Surrogate-model predictions

Fd-3m YPt2(100) on Fm-3m ScS(100) by ML-estimated r²SCAN+rVV10 => ideal work of separation 1.94 J m⁻²